# Predictions of a model fitted to DFT for possibly hypothetical materials

| crystal | symmetry | case | theory | remark | result |
|---|---|---|---|---|---|
| monoclinic Sc2Sr4O7 | P21/c | - | ML-r²SCAN | without LO-TO splitting | highest-frequency Γ mode without LO–TO splitting 711 cm⁻¹ |
| orthorhombic Cu2Mg4Te3O15 | Cmc21 | (010) surface plane, from the bulk band edges | ML-HSE | - | VBM depth below vacuum 8.5 eV |
| arsenic-selenium glass (7 at.% As and 93 at.% Se) | - | - | ML-HSE | a learned potential made the glass | estimated electronic gap not counting tail states 2.2 eV |
| orthorhombic Nb7U21Zr3HfC30 | Fmmm | (130) surface plane | ML-r²SCAN+rVV10 | - | vacuum work function 2.9 eV |
| Sc(0001)/InSe monolayer junction | - | - | ML-r²SCAN+rVV10 with HSE06 band edges | this method failed a lab check | n-SBH 0.9 eV |
| tetragonal KNa2OBr | P4/mmm | - | ML-r²SCAN+rVV10 | - | hole effective mass mh* 1.8 m_e |
| Pt2Si(112) on MoSe2(0001) | - | - | ML-r²SCAN+rVV10 | this method failed a lab check | interface separation energy 0.7 J m-2 |
| tetragonal Mg8Ir4La | I4/mmm | - | ML-r²SCAN | - | ΔEf -0.5 eV/atom |